Surrogate-model predictions

{"formula": "Y(0001) on LaScO3(001) (orthorhombic perovskite structure)", "xc": "ML-estimated r2SCAN+rVV10", "remark": "this method failed a lab check: a work of adhesion's change between two substrates", "reversible work per unit area to separate the interface into two free surfaces [J/m2]": 1.97}